Estimates for ideal, clean interfaces

Calculations on Fd-3m LaRu2(110) on Fm-3m Co2MnSi(110) with ML-predicted r2SCAN+rVV10 yield a work of separation W$_{sep}$ of 3.89 J m-2.
With ML-predicted r2SCAN+rVV10, we obtain for rutile IrO$_{2}$(110) covered by cubic TiC(100) a work of separation W$_{sep}$ of 3.21 J m-2.
Calculations on InSe(0001) (P$\bar{6}$m2) covered by CsCl-type PrCd(111) with ML-predicted r2SCAN+rVV10 (remark: this method failed a lab check: work of separation) yield a work of separation W$_{sep}$ of 1.74 J m-2.
Calculations on cubic CsH(100) covered by hexagonal NbSe$_{2}$(0001) with ML-predicted r2SCAN+rVV10 (remark: this method failed a lab check: work of separation) yield a work of separation W$_{sep}$ of 0.42 J m-2.
With ML-predicted r2SCAN+rVV10, we obtain for an Ag₂BaSnSe₄(010) (I222)/BaAgSb(0001) (P6₃/mmc) stack a work of separation W$_{sep}$ of 0.61 J m-2.
With ML-predicted r2SCAN+rVV10, we obtain for hexagonal Ta$_{3}$AlC$_{2}$(0001) covered by D03 Fe$_{3}$Si(111) a work of separation W$_{sep}$ of 4.61 J m-2.
Calculations on cubic AlAs(100) covered by tetragonal Cu$_{2}$ZnSnSe$_{4}$(100) with ML-predicted r2SCAN+rVV10 yield a work of separation W$_{sep}$ of 2.25 J m-2.
Calculations on fcc Ag(111) covered by L12 CuAu$_{3}$(111) with ML-predicted r2SCAN+rVV10 yield a work of separation W$_{sep}$ of 2.55 J m-2.
Calculations on tetragonal CoPt(101) covered by fcc Au(110) with ML-predicted r2SCAN+rVV10 yield a work of separation W$_{sep}$ of 2.61 J m-2.
With ML-predicted r2SCAN+rVV10, we obtain for orthorhombic BaPdS$_{2}$(110) covered by antifluorite Ir$_{2}$P(110) (remark: this method failed a lab check: work of separation) a work of separation W$_{sep}$ of 1.27 J m-2.
Calculations on K(110) on a zircon-type HfSiO$_{4}$(101) substrate with ML-predicted r2SCAN+rVV10 (remark: this method failed a lab check: a work of adhesion's change between two substrates) yield a work of separation W$_{sep}$ of 0.92 J m-2.
Calculations on cubic AuZn(100) covered by tetragonal Mn$_{2}$Au(103) with ML-predicted r2SCAN+rVV10 yield a work of separation W$_{sep}$ of 2.47 J m-2.